Estimated by a model fitted to DFT

Task: estimate the ML-predicted r²SCAN+rVV10 result for P63/mmc Zr(0001) on Fm-3m Rb2O(111) (remark: this method failed a lab check: work of separation).
Answer: work of separation 0.54 J/m2

Task: estimate the ML-predicted r²SCAN+rVV10 result for a Pna21 BiInO3(010)/R-3m Ba2NF(10-14) junction.
Answer: work of separation 1.04 J/m2